# Learned estimates of DFT results for real and hypothetical materials

SrTe2O6 (P312)
functional: ML-r2SCAN
electron mass (in the ab plane): 0.99 m_e

cadmium manganese bromide (Cd3MnBr8) (#166)
functional: ML-r2SCAN+U+rVV10
electron mass (in the ab plane): 0.31 m_e

calcium lanthanum zirconium oxide (CaLa2ZrO6) (#148)
functional: ML-r2SCAN
electron mass (in the ab plane): 4.2 m_e

BaRuSb2O8 (P-3)
functional: ML-r2SCAN
electron mass (in the ab plane): 7.2 m_e

Rb2SeF6 (P-3m1)
functional: ML-r2SCAN
electron mass (in the ab plane): 1.53 m_e

SrZr(PO4)2 (#147)
functional: ML-r2SCAN
electron mass (in the ab plane): 2.50 m_e

potassium aluminum lanthanum oxide (K2AlLa3O12) (#166)
functional: ML-r2SCAN
electron mass (in the ab plane): 2.13 m_e

Ca2ZnCdP2I2 (#166)
functional: ML-r2SCAN+rVV10
electron mass (in the ab plane): 0.240 m_e

Pb3(PO4)F3 (#146)
functional: ML-r2SCAN
electron mass (in the ab plane): 1.48 m_e

cesium gold iodide (Cs2AuI5) (#107)
functional: ML-r2SCAN+rVV10
electron mass (in the ab plane): 0.50 m_e

CuMo2CCl12 (#139)
functional: ML-r2SCAN+U
electron mass (in the ab plane): 9.5 m_e

cesium calcium magnesium antimonide (Cs2CaMgSb2) (#115)
functional: ML-r2SCAN+rVV10
electron mass (in the ab plane): 0.285 m_e

Ce2N2S (#164)
functional: ML-r2SCAN
electron mass (in the ab plane): 6.6 m_e

K3NaBe2H8 (P-3m1)
functional: ML-r2SCAN
electron mass (in the ab plane): 0.62 m_e

CdAl4As4Se (#160)
functional: ML-r2SCAN
electron mass (in the ab plane): 0.30 m_e

potassium lithium aluminum hydride (K2LiAlH6) (#164)
functional: ML-r2SCAN
electron mass (in the ab plane): 0.43 m_e